## amorphous 54MgO–46SiO₂ (mol%)
an ML model of a learned potential results
mass density (ρ): 2.66 g/cm^3

## amorphous 60SiO₂–31GeO₂–9SnO₂ (mol%)
ML-r2SCAN+rVV10 results
remark: a learned potential made the glass
energy of formation: -2.45 eV/atom

## ZnₓCd₁₋ₓS (x = 0.5625)–MgS heterointerface on a (001) In₀.₈₇₅Ga₀.₁₂₅As substrate
ML-HSE06+SOC results
remark: this method failed a lab check
valence band offset Ev(Zn₀.₅₆₂₅Cd₀.₄₃₇₅S) − Ev(MgS): 0.95 eV

## monoclinic La₇Se₇(Se₃)(Se₂)₃ [No. 8]
ML-DFT (r2SCAN) results
modulus of rigidity (G): 27.4 GPa

## Al4Bi3As [I-42m], As on Bi's site
ML-DD-RSH-CAM results
remark: further charges may be stable
(0/+) defect level above the top of the valence band: 0.01 eV

## SrZnAsF [P4/nmm], C on As's site
ML-DD-RSH-CAM results
remark: further charges may be stable
(−/0) defect level above the top of the valence band: 0.64 eV

## triclinic C₅H₅NICl (pyridine iodine monochloride) [No. 2]
ML-r2SCAN+rVV10 results
B0: 12.2 GPa

## CoAl(110)/CrB-type VB(111)
ML-r2SCAN+rVV10 results
remark: this method failed a lab check
work of separation: 4.37 J m-2

## amorphous Ta45Zn34Au21 oxide
ML-r2SCAN+rVV10 results
remark: a learned potential made the glass
energy of formation: -2.33 eV/atom

## monoclinic InB₁₅As₈P₈ [No. 5]
ML-HSE06+D3 results
estimated band gap: 1.50 eV

## rhombohedral Cr₁₀Ga₅B₁₂C₈ [No. 166]
ML-DFT (r2SCAN) results
resistivity ρ at 300 K: 46.1 μΩ·cm

## tetragonal BiRhRuO₆ [No. 102]
ML-DFT (r2SCAN) results
plasma energy: 1.15 eV

## Pd5Cu2Sn [I4/mmm]
ML-DFT (r2SCAN) results
E_form: -0.30 eV/atom

## amorphous In47Ni41Si12 oxide
ML-r2SCAN+rVV10 results
remark: a learned potential made the glass
energy of formation: -1.89 eV/atom

## cubic SiO₂ (silicon dioxide) [No. 205], vacant O site
ML-hybrid DFT (HSE06) results
remark: further charges may be stable
(0/+) defect level above the top of the valence band: 3.68 eV

## monoclinic FeCoNi₃ [No. 8]
ML-DFT (r2SCAN) results
plasma energy: 6.30 eV

## trigonal Nb₄Au₂CN [No. 164]
ML-DFT-PBEsol results
estimated band gap: 0.00 eV

## tetragonal Pd₆AlSn [No. 123]
ML-DFT (r2SCAN) results
resistivity ρ at 300 K: 21.9 μΩ·cm

## orthorhombic Mg₉KO₁₀ [No. 65]
ML-DFT (r2SCAN) results
estimated band gap: 0.00 eV

## I-42m Cu2ZnGeS4(001) on Pnma SrGd2O4(101)
ML-r2SCAN+rVV10 with HSE06 band edges results
remark: 4f levels left out
valence band offset Ev(Cu₂ZnGeS₄) − Ev(SrGd₂O₄): 1.80 eV

## EuGe2 [Cmmm]
ML-DFT (r2SCAN) results
plasma energy: 2.94 eV

## orthorhombic BaPdPtGa₃ [No. 63], (011) face
ML-DFT (r2SCAN) results
surface energy per unit area: 0.85 J m-2

## hexagonal W₃InGa₂ [No. 187]
ML-DFT (r2SCAN) results
modulus of rigidity (G): 78 GPa

## film of YSi(001) on SrTiO₃(100)
ML-r2SCAN+rVV10 results
remark: this method failed a lab check
work of separation: 1.79 J m-2